None of the values below was calculated or measured; each is a machine-learned estimate of what the named method would yield. Some random noise has been added.

For the cobalt-iron pair (Co<sub>i</sub>–Fe<sub>Si</sub>) in zinc-blende SiGe (ordered mixed crystal), ML-hybrid DFT (HSE06) gives the binding energy (positive if they attract) (between neutral defects) as about 1.7 eV.
In the case of Au on Si's site next to interstitial Cu in zinc-blende SiGe (F-43m, an ordered alloy), the association energy (isolated defects minus complex) for neutral pair from neutral constituents from ML-hybrid DFT (HSE06) is about 1.17 eV.
This section concerns a defect pair of an interstitial platinum atom and an interstitial sodium atom (Pt_i–Na_i) in diamond cubic elemental silicon (Fd-3m, cubic), whose E_bind (neutral defects, positive if bound) in ML-hybrid DFT (HSE06) is about 1.1 eV.
Question: For the complex formed when interstitial Ag joins the ZnV cluster in germanium (remark: all defects neutral), what is the interstitial-to-cluster binding energy in ML-hybrid DFT (HSE06)? Answer: about 3.76 eV.
Entry for Ag on Si's site next to interstitial N in diamond cubic Si (Fd-3m): ML-hybrid DFT (HSE06) pairing energy for neutral pair from neutral constituents (positive = bound) = 1.3 eV.
The binding energy (positive if they attract) (between neutral defects) obtained with ML-hybrid DFT (HSE06) for substitutional Bi on the Si site next to substitutional Y on the Ge site in zinc-blende SiGe (F-43m, atomically ordered alloy) is 1.89 eV.
